Surrogate-model predictions

Within ML-estimated r2SCAN+rVV10, Al(110) [Fm3̄m]/KMgF₃(100) [Pm3̄m] (remark: this method failed a lab check: work of separation) is found to have a work of separation of 0.41 J/m². Within ML-estimated r2SCAN+rVV10, Cmc21 MoP2(010) on P21/c MoO2(10-1) is found to have a work of separation of 1.76 J/m². CoSn₂(110) [I4/mcm]/Nb₅N₆(0001) [P6₃/mcm] was studied in ML-estimated r2SCAN+rVV10, where its work of separation equals 2.64 J/m². Within ML-estimated r2SCAN+rVV10, CrB₄(101) [Pnnm]/LaZn(110) [Pm3̄m] is found to have a work of separation of 2.8 J/m². Within ML-estimated r2SCAN+rVV10, HfN(100) [Fm3̄m]/K₂PtCl₆(100) [Fm3̄m] (remark: this method failed a lab check: work of separation) is found to have a work of separation of 1.09 J/m². Cmcm NbB(010) on F-43m ScPtSb(110) was studied in ML-estimated r2SCAN+rVV10 (remark: this method failed a lab check: work of separation), where its work of separation equals 3 J/m². Within ML-estimated r2SCAN+rVV10, V₃B₂(110) [P4/mbm]/LaScO₃(001) [Pnma] (remark: this method failed a lab check: work of separation) is found to have a work of separation of 2.66 J/m². Within ML-estimated r2SCAN+rVV10, I4/mmm TiAl3(112) on Pm-3m CuAu3(111) is found to have a work of separation of 3.13 J/m².